Approximate values from a learned model for possibly hypothetical materials

[ML-r²SCAN] LaAlSi2 in I41/amd, (102) surface: work function Φ = 3.73 eV
[ML-r²SCAN] Sn3Ni2O8 in #12 (remark: without LO-TO splitting): highest phonon wavenumber at q = 0 (without LO–TO splitting) = 664 1/cm
[ML-r²SCAN] BaZn3Ga in I4mm: G-modulus = 22.6 GPa
[ML-r²SCAN] SrCaSi in Pnma, (101) surface: VBM depth below vacuum = 2.70 eV
[ML-HSE] Ca2OF2 in P-3m1: estimated Eg = 6.36 eV
[ML-HSE] MgN2H6I2 in #2: estimated Eg = 4.73 eV
[ML-r²SCAN] Mg2Pt2Zn3 in C2/m: G-modulus = 40.1 GPa
[an ML model of the study of a defect (r2SCAN, against HSE06's band edges, with one trapped carrier's self-interaction removed)] Ca4Ta2O9 in P-3c1, interstitial Gd (remark: further charges may be stable): defect formation energy for a midgap Fermi level, minimized over the allowed atomic chemical potentials = 0.75 eV